# Neural-network predictions (not simulated directly)

AgGa3As2Se2 in P-4m2, Li on Ga's site, in the growth that favours it most; ML-r²SCAN with HSE06 band edges (remark: further charges may be stable); charge-state 0 formation energy (E$_F$ at the VB maximum) 1.89 eV
BaLa$_2$ZnS$_5$ in No. 140, lanthanum-on-barium antisite (La$_{Ba}$), in the growth that favours it most; ML-r²SCAN with HSE06 band edges (remark: further charges may be stable); charge-state 0 formation energy (E$_F$ at the VB maximum) 1.14 eV
NiMo$_2$O$_7$ in No. 52, native oxygen interstitial (O$_{i}$), in the growth that favours it most; ML-r²SCAN with HSE06 band edges (remark: further charges may be stable); charge-state 0 formation energy (E$_F$ at the VB maximum) 2.69 eV
NASICON-type BaZr$_4$(PO$_4$)$_6$, potassium replacing barium (K$_{Ba}$), in the growth that favours it most; ML-r²SCAN with HSE06 band edges (remark: further charges may be stable); charge-state 0 formation energy (E$_F$ at the VB maximum) 1.49 eV
ordered Mg$_{0.25}$Zn$_{0.75}$S in No. 215, silver replacing zinc (Ag$_{Zn}$), in the growth that favours it most; ML-r²SCAN+rVV10 with HSE06 band edges (remark: further charges may be stable); charge-state 0 formation energy (E$_F$ at the VB maximum) 0.94 eV
Cu2ZnSiS4 in Pmn21, C on Si's site, in the growth that favours it most; ML-r²SCAN with HSE06 band edges (remark: further charges may be stable); charge-state 0 formation energy (E$_F$ at the VB maximum) 2.09 eV
Y$_4$ZrTe$_2$Se$_6$ in No. 29, tellurium-on-selenium antisite (Te$_{Se}$), in the growth that favours it most; ML-r²SCAN+rVV10 with HSE06 band edges (remark: further charges may be stable); charge-state 0 formation energy (E$_F$ at the VB maximum) 0.12 eV
Y$_4$HfNb$_2$O$_{12}$ in No. 123, vanadium replacing niobium, in the growth that favours it most; ML-r²SCAN with HSE06 band edges (remark: further charges may be stable); charge-state 0 formation energy (E$_F$ at the VB maximum) 0.26 eV
MgSiAsP in Cc, O on P's site, in the growth that favours it most; ML-r²SCAN with HSE06 band edges (remark: further charges may be stable); charge-state 0 formation energy (E$_F$ at the VB maximum) 2.34 eV
Cu$_2$CdSiSeS$_3$ in No. 8, nitrogen replacing silicon (N$_{Si}$), in the growth that favours it most; ML-r²SCAN with HSE06 band edges (remark: further charges may be stable); charge-state 0 formation energy (E$_F$ at the VB maximum) 4.29 eV
ordered Hg$_{0.5}$Mg$_{0.5}$S in No. 31, vacant sulfur site (Vac$_{S}$), in the growth that favours it most; ML-r²SCAN with HSE06 band edges (remark: further charges may be stable); charge-state 0 formation energy (E$_F$ at the VB maximum) 1.54 eV
Co2(PO4)Cl in C2/c, Ir on Co's site, in the growth that favours it most; ML-r²SCAN with HSE06 band edges (remark: further charges may be stable); charge-state 0 formation energy (E$_F$ at the VB maximum) 2.16 eV
kesterite Cu$_2$BeSnSe$_4$, zinc replacing beryllium (Zn$_{Be}$), in the growth that favours it most; ML-r²SCAN with HSE06 band edges (remark: further charges may be stable); charge-state 0 formation energy (E$_F$ at the VB maximum) 0.07 eV
Ge4S3Se in R3m, Ni on Ge's site, in the growth that favours it most; ML-r²SCAN+rVV10 with HSE06 band edges (remark: further charges may be stable); charge-state 0 formation energy (E$_F$ at the VB maximum) 0.87 eV
Ca$_3$Si$_8$P$_{14}$ in No. 14, sulfur replacing phosphorus (S$_{P}$), in the growth that favours it most; ML-r²SCAN with HSE06 band edges (remark: further charges may be stable); charge-state 0 formation energy (E$_F$ at the VB maximum) 1.93 eV
BaSrCaSi$_2$O$_7$ in No. 15, silicon-on-calcium antisite (Si$_{Ca}$), in the growth that favours it most; ML-r²SCAN with HSE06 band edges (remark: further charges may be stable); charge-state 0 formation energy (E$_F$ at the VB maximum) 3.68 eV
AgGa$_3$Sb$_2$Se$_2$ in No. 115, magnesium replacing gallium (Mg$_{Ga}$), in the growth that favours it most; ML-r²SCAN with HSE06 band edges (remark: further charges may be stable); charge-state 0 formation energy (E$_F$ at the VB maximum) 1.40 eV
ordered V$_2$Zn$_{0.25}$Cd$_{0.75}$O$_6$ in No. 146, fluorine replacing oxygen (F$_{O}$), in the growth that favours it most; ML-r²SCAN with HSE06 band edges (remark: further charges may be stable); charge-state 0 formation energy (E$_F$ at the VB maximum) 0.51 eV
CdBeSe2 in I-42d, Cd on Se's site, in the growth that favours it most; ML-r²SCAN+rVV10 with HSE06 band edges (remark: further charges may be stable); charge-state 0 formation energy (E$_F$ at the VB maximum) 2.93 eV
Ba$_3$BN$_3$ in No. 123, vacant barium site (Vac$_{Ba}$), in the growth that favours it most; ML-r²SCAN with HSE06 band edges (remark: further charges may be stable); charge-state 0 formation energy (E$_F$ at the VB maximum) 2.82 eV
AgScS2 in P-3m1, Sr on Ag's site, in the growth that favours it most; ML-r²SCAN with HSE06 band edges (remark: further charges may be stable); charge-state 0 formation energy (E$_F$ at the VB maximum) 2.04 eV
ordered CuInSe$_{1.5}$S$_{0.5}$ in No. 5, vacant selenium site (Vac$_{Se}$), in the growth that favours it most; ML-r²SCAN with HSE06 band edges (remark: further charges may be stable); charge-state 0 formation energy (E$_F$ at the VB maximum) 1.30 eV
Rb$_2$Ag$_4$S$_3$ in No. 12, nitrogen replacing sulfur (N$_{S}$), in the growth that favours it most; ML-r²SCAN with HSE06 band edges (remark: further charges may be stable); charge-state 0 formation energy (E$_F$ at the VB maximum) 4.23 eV
Li2InGaS4 in I-4, Ga on In's site, in the growth that favours it most; ML-r²SCAN with HSE06 band edges (remark: further charges may be stable); charge-state 0 formation energy (E$_F$ at the VB maximum) -0.03 eV